Estimates from a network trained on simulations for possibly hypothetical materials (not calculations)

SiAlTiOxNy glass (Si:Al:Ti = 71:22:7, O:N = 65:35)
functional: ML-r2SCAN
remark: a learned potential made the glass
formation energy: -2.23 eV/atom

Hg2Sb10Se6S5 [Pna21], Sn on Sb's site
functional: an ML model of the study of a defect (r²SCAN+rVV10, against HSE06's band edges)
remark: further charges may be stable
defect's formation energy in mid-gap, under the growth that favours it: 0.35 eV

Mg₂Si₂AsP₃ [C2], Zn_Mg center
functional: ML-HSE06
remark: further charges may be stable
transition level above valence band (+1/0): 0.01 eV

La₀.₄₈Si₀.₄₁Al₀.₁₁O₁.₇₀₅ glass
functional: ML-r²SCAN+rVV10
remark: a learned potential made the glass
formation energy: -3.45 eV/atom

RbCuZrS₃ [Cmcm], (100) surface plane
functional: ML-r²SCAN+rVV10
ionization potential: 3.63 eV

Bi2NiOsO8 [P-1]
functional: ML-r²SCAN+U
estimated band gap: 0.00 eV

Ag₂CO₃ [P6₃22]
functional: ML-r2SCAN
estimated band gap: 0.90 eV

Nd₄Rh₇Ge₆ [Im-3m]
functional: ML-r2SCAN
resistivity at 300 K: 64 μΩ cm

film of a-Er₀.₆Ga₀.₄O₁.₅ on Si
functional: ML-r²SCAN with hybrid band edges
remark: a learned potential made the glass; this method failed a lab check; 4f levels left out
electron barrier: 0.95 eV

Amm2 BaTiO3(010) on R-3m Bi2Te3(0001)
functional: ML-r²SCAN+rVV10 with HSE06 band edges
valence offset (film less substrate): -1.74 eV

P-3m1 CaZn₂As₂(10-11)/Fm-3m Rb₂SnCl₆(100) junction
functional: ML-r²SCAN+rVV10 with HSE06 band edges
valence offset (film less substrate): 3.65 eV

β-Al₀.₂₅In₀.₂₅Ga₁.₅O₃/β-Al₁.₂₅In₀.₅Ga₀.₂₅O₃ interface (substrate: β-Al₀.₂₅Ga₁.₇₅O₃(001))
functional: an ML model of a dielectric-dependent hybrid+SOC
remark: this method failed a lab check
hole barrier from the first layer into the second: 0.11 eV